1. Ga2Co2In [P4/mbm]: ML-r2SCAN cohesive energy with spin-orbit coupling 3.42 eV/atom
2. La2PdAuP2 [P-6m2]: ML-r2SCAN cohesive energy with spin-orbit coupling 5.07 eV/atom
3. ZnRhNbTe6 [P42nm]: ML-r2SCAN cohesive energy with spin-orbit coupling 3.24 eV/atom
4. YbNCs [P-62m]: ML-r2SCAN cohesive energy with spin-orbit coupling 3.15 eV/atom
5. Cu6InSb [P4/mmm]: ML-r2SCAN cohesive energy with spin-orbit coupling 3.42 eV/atom
6. NaBaBe3As3 [P4/nmm]: ML-r2SCAN+rVV10 cohesive energy with spin-orbit coupling 3.75 eV/atom
7. Ru4TaGa3 [I4/mcm]: ML-r2SCAN cohesive energy with spin-orbit coupling 5.53 eV/atom
8. LaPtInGa [Cmc21]: ML-r2SCAN cohesive energy with spin-orbit coupling 4.39 eV/atom
9. Pt7Si2B2 [Cmmm]: ML-r2SCAN cohesive energy with spin-orbit coupling 5.65 eV/atom
10. Sr2HfTiS6 [R-3m]: ML-r2SCAN cohesive energy with spin-orbit coupling 5.09 eV/atom
11. TlSrTe3 [C2/c]: ML-r2SCAN+rVV10 cohesive energy with spin-orbit coupling 2.91 eV/atom
12. Ti5Zn4Au [P4/mmm]: ML-r2SCAN cohesive energy with spin-orbit coupling 3.58 eV/atom